Neither calculated nor measured, every value below is a machine-learned model's estimate of what the named method would find. Some random noise has been added.

ML-estimated r2SCAN puts the interface segregation energy (referenced to the dopant inside the semiconductor, negative if the best interface site attracts it) for O at an interstitial site at an interface site in the Yb/Si(001) stack (remark: an idealized interface) at -1.9 eV.
According to ML-estimated r2SCAN, the dopant segregation energy for C at an interstitial site at the junction of Mo3Ge (A15) and Si(110) (remark: an idealized interface) equals -2.1 eV.
Entry for interstitial Cr at the boundary between Si(111) and a film of Sr (remark: an idealized interface): ML-estimated r2SCAN segregation energy (energy change on moving the dopant from inside the semiconductor to its most stable interface site) = -2.08 eV.
ML-estimated r2SCAN puts the segregation energy (negative when the best interface site is more stable than a site inside the semiconductor) for the LaPd3/Si(001) heterointerface hosting a single Be atom replacing Si (remark: an idealized interface) at -2.01 eV.
The ML-estimated r2SCAN interface segregation energy (lowest-energy interface site minus semiconductor bulk site) for one Ga atom in place of a host Si atom at the interface of Y3Ge5 on Si(111) (remark: an idealized interface) is -1.2 eV.
The short answer is that the ML-estimated r2SCAN interface segregation energy (lowest-energy interface site minus semiconductor bulk site) for C substituting for Si at an interface site in the Fe3Si (D03)/SiGe(110) stack (remark: an idealized interface) is -0.3 eV.
Q: What is the ML-estimated r2SCAN segregation energy (minimum dopant energy over interface sites minus its energy within the semiconductor) for the Pt interstitial at the plane of contact between ErBi (relaxed from COD 1539423) and Si(110) (remark: an idealized interface)? A: -2.54 eV.
For reference, the ML-estimated r2SCAN minimum segregation energy (interface minus semiconductor interior, at the most favourable site) for the N-on-Si substitution at an interface site in the Ta2AlC (MAX phase)/Si(001) stack (remark: an idealized interface) is -2.9 eV.
Density functional theory with ML-estimated r2SCAN puts the segregation energy per dopant atom for As on the Ge sublattice at the plane of contact between Zr and Ge(001) (remark: an idealized interface) at -1.69 eV.
The interfacial segregation energy (energy at the preferred interface site, taking the semiconductor interior as zero) obtained with ML-estimated r2SCAN for B at a site normally held by Si at the SrSi/SiGe(110) interface (remark: an idealized interface) is -0.3 eV.
In this work, the segregation energy (minimum dopant energy over interface sites minus its energy within the semiconductor) for Sn substituting for Ge at the interface between ZrN (rock salt) and Ge(001) (remark: an idealized interface) at the ML-estimated r2SCAN level is -0.4 eV.
For a system consisting of a-Ta0.6Si0.4O2.3 on Si(001) with C at a site normally held by Si at the interface (remark: an idealized interface; a learned potential made the glass), the ML-estimated r2SCAN interfacial dopant segregation energy is -1.55 eV.
For reference, the ML-estimated r2SCAN segregation energy (best interface site versus semiconductor bulk, negative values favour pile-up) for a single F interstitial at the plane of contact between HfH2 (relaxed from COD 2310961) and Si(001) (remark: an idealized interface) is about -1.63 eV.
The bulk-to-interface segregation energy that ML-estimated r2SCAN assigns to a single Zr interstitial at the interface between a-SiO2 and Si(001) (remark: an idealized interface; a learned potential made the glass) is 0.0 eV.
For an interface between In and Ge(110) containing the Zn-on-Ge substitution (remark: an idealized interface), we find the ML-estimated r2SCAN segregation energy (minimum dopant energy over interface sites minus its energy within the semiconductor) to be -0.3 eV.
Going by ML-estimated r2SCAN, the dopant segregation energy for the a-ZrO1.71N0.19/SiGe3(001) interface with a single Na interstitial (remark: an idealized interface; a learned potential made the glass) should be -2.6 eV.
Note on one Ta atom in an interstitial position sitting between the TaB2 film and the Si(001) surface (remark: an idealized interface): interfacial dopant segregation energy with ML-estimated r2SCAN is -2.4 eV.
